Q: What does ML-DFT-r2SCAN give for the Au host with Mn solute at T = 650 K?
A: The free energy of segregation to grain boundaries is 0.0 eV.

Q: What does ML-DFT-r2SCAN give for Sn in Au at 900 K?
A: The free energy of segregation to grain boundaries is -0.3 eV.

Task: estimate the ML-DFT-r2SCAN result for the Mo host with Na solute at T = 500 K.
Answer: free energy of segregation to grain boundaries -1.2 eV

Task: estimate the ML-DFT-r2SCAN result for Zr in Mo at 550 K.
Answer: free energy of segregation to grain boundaries -0.6 eV

Q: What does ML-DFT-r2SCAN give for B in Al at 500 K?
A: The free energy of segregation to grain boundaries is -0.8 eV.

Task: estimate the ML-DFT-r2SCAN result for the Ag host with Ga solute at T = 600 K.
Answer: free energy of segregation to grain boundaries -0.2 eV

Q: What does ML-DFT-r2SCAN give for Sb in Cu at 750 K?
A: The free energy of segregation to grain boundaries is -0.7 eV.

Q: What does ML-DFT-r2SCAN give for the Ni host with Te solute at T = 850 K?
A: The free energy of segregation to grain boundaries is -0.9 eV.